| Compound | Symmetry | System | Theory | Remark | Result |
|---|---|---|---|---|---|
| Ru(10-10)/1L-HfSe<sub>2</sub> | - | - | ML-r2SCAN+rVV10 with HSE06 band edges | this method failed a lab check | n-type SBH 0.32 eV |
| Ba24Al3FeSn6Pt4 | P-6 | - | ML-r²SCAN | - | K<sub>0</sub> 22.6 GPa |
| monoclinic SbTbO<sub>3</sub> | Cc | - | ML-r2SCAN and r2SCAN+rVV10 | - | static dielectric constant ε<sub>0</sub> 12.0 |
| monoclinic GeSeS<sub>3</sub> | C2/c | Si<sub>S</sub> defect, at the defect's most favorable μ limit | ML-r2SCAN with HSE06 band edges | further charges may be stable | defect formation energy at mid-gap 3.45 eV |